Estimated by a model fitted to DFT

Formula & Case & Functional & Pair binding energy (Al_Hf(-1) + Ca_Hf(-2) → Al_Hf–Ca_Hf(-3)) [eV] \\
\hline
polar orthorhombic HfO2 & Al replacing a Hf atom paired with substitutional Ca on the Hf sublattice & ML-estimated HSE06 & -0.06 \\